Within ML-r2SCAN, the Ag–Ga antisite pair in GaAgY in P-62m (charge: 0) is found to have a swap energy ΔE_swap for two nearby atoms of 0.4 eV.
The Ga–Ta antisite pair in Ga3Ta5 in I4/mcm (charge: 0) was studied in ML-r2SCAN, where its swap energy ΔE_swap for two nearby atoms equals 2.5 eV.
The Cu–Mn antisite pair in CuMnRh2 in Fm-3m (charge: 0) was studied in ML-r2SCAN, where its swap energy ΔE_swap for two nearby atoms equals 0.0 eV.
Within ML-r2SCAN, the Zr–Tl antisite pair in Zr3TlN5 in Cmcm (charge: 0) is found to have a swap energy ΔE_swap for two nearby atoms of 1.6 eV.
Within ML-r2SCAN, P and Nb on each other's sites in NbP2 in P6/mmm (charge: 0) is found to have a swap energy ΔE_swap for two nearby atoms of 4.9 eV.
The Fe–B antisite pair in Fe3MoB4 in Pmmn (charge: 0) was studied in ML-r2SCAN, where its swap energy ΔE_swap for two nearby atoms equals 2.9 eV.
Within ML-r2SCAN, the Sn–Ir antisite pair in HfTiSn2As2IrRu in Pm (charge: 0) is found to have a swap energy ΔE_swap for two nearby atoms of 2.1 eV.
Within ML-r2SCAN+rVV10, the Sb–Si antisite pair in VSrSi3Sb5P in P1 (charge: 0) is found to have a swap energy ΔE_swap for two nearby atoms of 0.7 eV.
Within ML-r2SCAN, the Ni–In antisite pair in InCuNiTi in F-43m (charge: 0) is found to have a swap energy ΔE_swap for two nearby atoms of 1.3 eV.
The Ti–Be antisite pair in BeTi2Sb in P63/mmc (charge: 0) was studied in ML-r2SCAN, where its swap energy ΔE_swap for two nearby atoms equals 2.3 eV.
Within ML-r2SCAN, the Ag–Ge antisite pair in AgCaGe2 in Pnma (charge: 0) is found to have a swap energy ΔE_swap for two nearby atoms of 0.7 eV.
The Hf–Zn antisite pair in Hf2ZnS4 in Fd-3m (charge: 0) was studied in ML-r2SCAN, where its swap energy ΔE_swap for two nearby atoms equals 1.8 eV.